None of the values below was calculated or measured; each is a machine-learned estimate of what the named method would yield. Some random noise has been added.

Our estimated r2SCAN+rVV10 estimate of the relaxed work of adhesion for an interface holding a sheet density of 3.9e14 B atoms per cm² between Al(001) and C49-structured HfSi2(111) (remark: this method has passed no lab check, and failed one on pairs that react) is about 2.03 J/m^2.
The predicted segregation energy for a substitutional Se atom at the interface that Si(001) forms with a-SnO2 (remark: an idealized interface; a learned potential made the glass), using estimated r2SCAN, is -1.4 eV.
The estimated r2SCAN functional places the interface segregation energy (referenced to the dopant inside the semiconductor, negative if the best interface site attracts it) for S substituting for Si at the a-Lu0.8Ti0.2O1.6/Si(001) interface (remark: an idealized interface; a learned potential made the glass) at about -1.9 eV.
The relaxed interfacial work of separation for Ta(110) deposited over Cr impurities at 1.3e15 cm⁻² on TiSi2(010) (C54 type) (remark: not checked against measurements), according to estimated r2SCAN, is 4.28 J/m^2.
In the case of the Ta interstitial at the interface of Cu (fcc) on Si(111) (remark: an idealized interface), the segregation energy from estimated r2SCAN is about -1.7 eV.
[estimated r2SCAN] The segregation energy (best interface site versus semiconductor bulk, negative values favour pile-up) for an interface between ZrSi2 and SiGe(110) containing the Cr_i defect (remark: an idealized interface) is -1.9 eV.
Next is the complex formed by a W atom occupying a B lattice site and a B vacancy defect in hexagonal boron nitride, where estimated HSE06 puts the E_bind for neutral pair from neutral constituents (positive = bound) at 5.2 eV.
Estimated pair binding energy for neutral defects (> 0 is attractive) for a zirconium–zinc defect pair (Zrᵢ–Znᵢ) in wurtzite GaN (P6₃mc) (estimated HSE06): 0.8 eV.
The entry for a Bi–Au defect pair ($\mathrm{Bi_{Ge}}$–$\mathrm{Au_{i}}$) in zinc-blende SiGe (chemically ordered alloy) records the estimated HSE06 pairing energy for neutral defects (energy released on pairing) as about 0.3 eV.
Method: estimated HSE06; property: pair binding energy for neutral defects (isolated defects minus complex); structure: a hydrogen–lithium defect pair (Hᵢ–Liᵢ) in zinc-blende BN; value: about 1.7 eV.
The Eb for neutral pair from neutral constituents (positive = bound) obtained with estimated HSE06 for a nearest-neighbor Na_i–La_Ge pair in zinc-blende SiGe (ordered alloy) is 2.0 eV.
Estimated HSE06 puts the association energy (neutral pair from neutral constituents, energy released on pairing) for the Si$_\text{O}$-H$_\text{O}$ complex in beta-gallium sesquioxide (C2/m) at about -0.42 eV.
